Throughout this document, values are a machine-learned model's estimates of what the named functional would produce, not calculations or measurements. Some random noise has been added.

Applied to Mn substituting for Si paired with H substituting for Si (Mn_Si–H_Si) in zinc blende Si0.5Ge0.5 (ordered alloy), ML-predicted HSE06 gives the binding energy (positive if they attract) (between neutral defects) as 0.93 eV.
We consider Be on Ge's site next to Hf on Ge's site in zinc-blende SiGe (F-43m, an ordered alloy), for which the ML-predicted HSE06 E_bind (neutral defects, energy released on pairing) is about 0.5 eV.
The ML-predicted HSE06 result for the overall binding energy of the dopant-decorated vacancy P4V in Ge (remark: all defects neutral) is 5.6 eV.
The ML-predicted HSE06 value of the complex binding energy (positive if bound) for neutral defects for a substitutional cadmium atom complexed with a substitutional antimony atom in Si (silicon) is 1.4 eV.
ML-predicted HSE06 total binding energy (energy released on assembling the neutral cluster from isolated neutral defects) for a vacancy decorated with one Bi and three Se on adjacent substitutional sites in Si: about 9.84 eV.
[ML-predicted HSE06] The full dissociation energy (cost of separating the cluster into a vacancy and individual dopants, all neutral) for a monovacancy with one Sb and two P substituted in its first shell in diamond cubic Si is 4.8 eV.
The entry for the Au(i)–Sc(Ge) center in zinc blende Si0.5Ge0.5 (long-range-ordered alloy) records the ML-predicted HSE06 E_bind (positive = bound) for neutral defects as about 2.4 eV.
Evaluating the interstitial detachment energy (cost of moving the added interstitial far from the cluster, all species neutral) for an interstitial Ru atom attached to a single Se3V defect in germanium with ML-predicted HSE06 gives 1.70 eV.
For a system consisting of a single Bi4V defect in silicon-I with one Zr atom in an interstitial position attached (remark: all defects neutral), the ML-predicted HSE06 binding energy of the added interstitial is about 0.7 eV.
System: Be on Ge's site next to Fe on Ge's site in zinc-blende SiGe (F-43m, an ordered alloy); functional: ML-predicted HSE06; complex binding energy (neutral pair from neutral constituents, energy released on pairing): about 0.3 eV.
For the defect in germanium made by adding O at an interstitial site to a vacancy decorated with four P on adjacent substitutional sites, the neutral-interstitial binding energy at the ML-predicted HSE06 level of theory is about 1.1 eV.
Within ML-predicted HSE06, the pairing energy (positive = bound) for neutral pair from neutral constituents for interstitial Co next to interstitial Ru in diamond cubic Si (Fd-3m) comes to 1.1 eV.
